Properties predicted by machine learning for real and hypothetical materials

We ran ML-r²SCAN on monoclinic AgNa2NpS4 (space group #10) and found that its electron effective mass is 4.6 mₑ. When rhombohedral ordered ZnTe0.75Se0.25 (space group #160) is calculated with ML-r2SCAN+rVV10, the electron effective mass is 0.140 mₑ.